ML estimates for known or invented materials (not first-principles results):

1. BiAgSe2 in I-42d, Bi-on-Se antisite: ML-DFT-HSE06 (remark: further charges may be stable) (0/1-) CTL above the VBM 0.5 eV
2. BaSi4O9 in P321, Si-site P: ML-DFT-HSE06 (remark: further charges may be stable) (0/1-) CTL above the VBM 5.3 eV
3. SrO in Fm-3m, Sr-site Li: ML-r2SCAN with HSE06 band edges (remark: further charges may be stable) (0/1-) CTL above the VBM 0.9 eV
4. NaY3SiS7 in P63, Cl on S's site: ML-DFT-HSE06 (remark: further charges may be stable) (0/1-) CTL above the VBM 3.1 eV
5. HfBa3F10 in Cmcm, F-site S: ML-r2SCAN with HSE06 band edges (remark: further charges may be stable) (0/1-) CTL above the VBM 4.4 eV
6. Gd2BaO4 in I41/a, O vacancy: ML-r2SCAN with HSE06 band edges (remark: further charges may be stable) (0/1-) CTL above the VBM 4.8 eV
7. rhombohedral DyOF, O-site N: ML-DFT-HSE06 (remark: further charges may be stable; 4f levels left out) (0/1-) CTL above the VBM 2.4 eV
8. wurtz-stannite CdAg2SiS4, Si-site Cr: ML-r2SCAN with HSE06 band edges (remark: further charges may be stable) (0/1-) CTL above the VBM 1.4 eV